README: all listed values are machine-learned estimates of what the stated method would give and should not be cited as calculations or measurements. Some random noise has been added.

Property: neutral-pair binding energy; system: one Au atom in an interstitial position and substitutional Bi on the O site in adjacent positions in the rutile SnO2 lattice; estimated HSE06 value: 1.44 eV.
Property: binding energy (separated minus paired, all defects neutral); system: the 1NN complex of the Sb_Te substitutional defect with the Li_i defect in ZnTe; estimated HSE06 value: 2.2 eV.
When one Si atom in place of a host N atom and a single F interstitial in adjacent positions in the BN (P63/mmc) lattice is treated with estimated HSE06, the defect-pair binding energy (all species neutral, positive for attraction) is 2.03 eV.
What does estimated HSE06 give for the neutral-pair binding energy (positive when the pair is more stable than its separate neutral parts) of a pair of adjacent defects in θ-Al2O3 comprising Na at an interstitial site and F at an interstitial site? about 5.3 eV.
The estimated HSE06 value of the neutral-pair binding energy for an empty Ti lattice site in TiO2 (I41/amd) after capturing interstitial Ag is 5.0 eV.
Estimated HSE06 | a complex of Pt substituting for Al and the Mo interstitial at nearest-neighbour separation in Al2O3 (R-3c) | binding energy (cost of moving the two defects far apart, all species neutral) | 1.8 eV
For a single H atom replacing O next to the S-on-O substitution in In2O3, the estimated HSE06 neutral-state binding energy is -0.26 eV.
